A fitted model's guesses for real and hypothetical materials

[ML-r2SCAN+rVV10] rhombohedral BaCaYSbTe2 (R3m): elastic modulus c33 = 72 GPa
[ML-DFT (r2SCAN)] Ta4NbMn5 (P4/mmm): elastic modulus c33 = 475 GPa
[ML-DFT (r2SCAN)] tetragonal CaGeSe (P4/nmm): elastic modulus c33 = 116 GPa
[ML-DFT (r2SCAN)] trigonal Mg10Nb3Ge14Au6 (P-3m1): elastic modulus c33 = 146 GPa
[ML-DFT (r2SCAN)] orthorhombic NiIr6Ge14 (Pmma): elastic modulus c33 = 291 GPa
[ML-DFT (r2SCAN)] hexagonal Hf2Ni3Al (P6_3/mmc): elastic modulus c33 = 308 GPa
[ML-DFT (r2SCAN)] SrPdAl2Sn (I4mm): elastic modulus c33 = 114 GPa
[ML-DFT (r2SCAN)] tetragonal Ba2Ag2TeSeF2 (P4mm): elastic modulus c33 = 63 GPa
[ML-DFT (r2SCAN)] tetragonal Sr9Ag3Ge4Rh3Au6 (I4mm): elastic modulus c33 = 85 GPa
[ML-DFT (r2SCAN)] hexagonal Y6CoTe2 (P-62m): elastic modulus c33 = 93 GPa
[ML-DFT (r2SCAN)] rhombohedral SrBi2ScO6 (R3): elastic modulus c33 = 128 GPa
[ML-DFT (r2SCAN)] CaNi3ZnAl (P-6m2): elastic modulus c33 = 238 GPa